Estimated by a model fitted to DFT

InGaZnO4 (IGZO) (#10), Be–Sb complex (Be_Ga–Sb_Zn), an ordered alloy by ML-estimated HSE06 hybrid DFT -> Eb ((Be_Ga-Sb_Zn)^{+} from Be_Ga^{-} + Sb_Zn^{2+}, > 0 is attractive) 0.91 eV
zinc-blende GaSb (F-43m), vacancy of Ga next to interstitial Cr by ML-HSE06 hybrid DFT -> Eb ((Vac_Ga-Cr_i)^{-} from Vac_Ga^{2-} + Cr_i^{+}, > 0 is attractive) 1.61 eV
3C-silicon carbide, C–Ge complex (C_Si–Ge_Si) by ML-HSE06 hybrid DFT -> Eb ((C_Si-Ge_Si)^{0} from C_Si^{0} + Ge_Si^{0}, > 0 is attractive) 0.02 eV
HfZrO4 (HZO) (#7), Cu–F complex (Cu_Zr–F_O), an ordered alloy by surrogate HSE06 hybrid DFT -> Eb ((Cu_Zr-F_O)^{+} from Cu_Zr^{0} + F_O^{+}, > 0 is attractive) 0.52 eV
beta-silicon nitride (#176), Fe–Li complex (Fe_Si–Li_i) by estimated HSE06 hybrid DFT -> Eb ((Fe_Si-Li_i)^{3-} from Fe_Si^{2-} + Li_i^{-}, > 0 is attractive) 0.08 eV
monoclinic hafnium oxide (#14), Fe–Co complex (Fe_Hf–Co_i) by estimated HSE06 hybrid DFT -> Eb ((Fe_Hf-Co_i)^{2+} from Fe_Hf^{-} + Co_i^{3+}, > 0 is attractive) 1.35 eV
alpha-Al2O3 (R-3c), Te on O's site next to a vacancy of O by surrogate HSE06 hybrid DFT -> Eb ((Te_O-Vac_O)^{+} from Te_O^{0} + Vac_O^{+}, > 0 is attractive) 1.41 eV
wurtzite AlN (P63mc), Ag on Al's site next to N on Al's site by ML-estimated HSE06 hybrid DFT -> Eb ((Ag_Al-N_Al)^{5-} from Ag_Al^{2-} + N_Al^{3-}, > 0 is attractive) -1.53 eV
CuAu-I ordered InGaAs2, Y–Zn complex (Y_Ga–Zn_Ga), an ordered alloy by ML-estimated HSE06 hybrid DFT -> Eb (neutral pair from neutral constituents, > 0 is attractive) 0.05 eV
Cu2O (cuprous oxide) (#224), Ga–La complex (Ga_O–La_Cu) by surrogate HSE06 hybrid DFT -> Eb ((Ga_O-La_Cu)^{0} from Ga_O^{-} + La_Cu^{+}, > 0 is attractive) 1.27 eV
baddeleyite (zirconia), F–O complex (F_O–O_i) by ML-estimated HSE06 hybrid DFT -> Eb (Fermi level at the host's own trapped hole's level, > 0 is attractive) -0.98 eV
diamond cubic silicon (#227), Fe–Li complex (Fe_i–Li_i) by ML-HSE06 hybrid DFT -> Eb ((Fe_i-Li_i)^{2+} from Fe_i^{+} + Li_i^{+}, > 0 is attractive) -0.25 eV
wurtzite zinc oxide (#186), Fe–Mg complex (Fe_Zn–Mg_Zn) by ML-estimated HSE06 hybrid DFT -> Eb ((Fe_Zn-Mg_Zn)^{+} from Fe_Zn^{+} + Mg_Zn^{0}, > 0 is attractive) 0.05 eV
ZrSiO4 (zirconium silicate) (#141), Al–Li complex (Al_Zr–Li_Zr) by estimated HSE06 hybrid DFT -> Eb ((Al_Zr-Li_Zr)^{4-} from Al_Zr^{-} + Li_Zr^{3-}, > 0 is attractive) -0.73 eV
cubic gallium arsenide, Ba–Be complex (Ba_Ga–Be_Ga) by ML-estimated HSE06 hybrid DFT -> Eb ((Ba_Ga-Be_Ga)^{-} from Ba_Ga^{0} + Be_Ga^{-}, > 0 is attractive) 0.46 eV
zinc-blende aluminum arsenide (#216), Ba–N complex (Ba_Al–N_i) by ML-estimated HSE06 hybrid DFT -> Eb ((Ba_Al-N_i)^{0} from Ba_Al^{0} + N_i^{0}, > 0 is attractive) 0.78 eV
cubic Y2O3 (Ia-3), Ga on Y's site next to interstitial Mn by surrogate HSE06 hybrid DFT -> Eb ((Ga_Y-Mn_i)^{4+} from Ga_Y^{0} + Mn_i^{4+}, > 0 is attractive) 1.19 eV
α-quartz GeO2 (P3121), Cl on O's site next to interstitial N by estimated HSE06 hybrid DFT -> Eb (neutral pair from neutral constituents, > 0 is attractive) 3.2 eV
diamond-cubic germanium, Bi–Li complex (Bi_Ge–Li_i) by surrogate HSE06 hybrid DFT -> Eb ((Bi_Ge-Li_i)^{2+} from Bi_Ge^{+} + Li_i^{+}, > 0 is attractive) -0.28 eV
wurtzite gallium nitride (#186), Y–Be complex (Y_Ga–Be_i) by ML-HSE06 hybrid DFT -> Eb (EF = Ev + Eg/2, > 0 is attractive) 0.37 eV
bixbyite In2O3 (Ia-3), B on In's site next to Zn on In's site by ML-estimated HSE06 hybrid DFT -> Eb (n-type limit, EF = Ec, > 0 is attractive) 0.12 eV
alpha-quartz silica, As–C complex (As_O–C_O) by ML-HSE06 hybrid DFT -> Eb (neutral pair from neutral constituents, > 0 is attractive) 2.96 eV
beta-gallium oxide (#12), Fe–Re complex (Fe_Ga–Re_Ga) by ML-HSE06 hybrid DFT -> Eb ((Fe_Ga-Re_Ga)^{2+} from Fe_Ga^{0} + Re_Ga^{2+}, > 0 is attractive) 0.02 eV
wurtzite beryllium oxide (#186), F–Zr complex (F_O–Zr_Be) by ML-estimated HSE06 hybrid DFT -> Eb ((F_O-Zr_Be)^{2-} from F_O^{-} + Zr_Be^{-}, > 0 is attractive) 3.68 eV
zinc-blende SiGe, C–Zn complex (C_Si–Zn_Si), an ordered alloy by ML-estimated HSE06 hybrid DFT -> Eb ((C_Si-Zn_Si)^{2-} from C_Si^{0} + Zn_Si^{2-}, > 0 is attractive) 0.14 eV
h-boron nitride, Hf–vacancy complex (Hf_B–Vac_N) by estimated HSE06 hybrid DFT -> Eb (p-type limit, EF = Ev, > 0 is attractive) 1.15 eV
anatase titanium dioxide, Li–Nb complex (Li_Ti–Nb_Ti) by ML-HSE06 hybrid DFT -> Eb ((Li_Ti-Nb_Ti)^{0} from Li_Ti^{-} + Nb_Ti^{+}, > 0 is attractive) 0.22 eV
zinc-blende indium phosphide (#216), As–P complex (As_In–P_In) by ML-estimated HSE06 hybrid DFT -> Eb (neutral pair from neutral constituents, > 0 is attractive) 0.57 eV
rutile SnO2 (P42/mnm), Li on Sn's site next to a vacancy of Sn by ML-estimated HSE06 hybrid DFT -> Eb ((Li_Sn-Vac_Sn)^{0} from Li_Sn^{0} + Vac_Sn^{0}, > 0 is attractive) 2.18 eV